* Ca₀.₅Sr₀.₅HfO₃/La₀.₅Bi₀.₅In₀.₅Lu₀.₅O₃ heterojunction grown on AgTa₀.₂₅Nb₀.₇₅O₃(001): an ML model of a dielectric-dependent hybrid with spin–orbit coupling (remark: this method failed a lab check) valence band offset Ev(Sr₀.₅Ca₀.₅HfO₃) − Ev(La₀.₅Bi₀.₅In₀.₅Lu₀.₅O₃) -1.28 eV